Estimated by a model fitted to DFT

W-terminated WC (0001) (tungsten carbide structure) covered by Hf (0001) was studied in ML-r2SCAN+rVV10 (remark: this method has passed no lab check, and failed one on pairs that react), where its work of separation equals 4.66 J/m2.

I4/mcm Hf2Ge(112) on R-3m Ba3Nb2O8(0001) was studied in ML-r2SCAN+rVV10 (remark: this method failed a lab check: work of separation), where its work of separation equals 1.05 J/m2.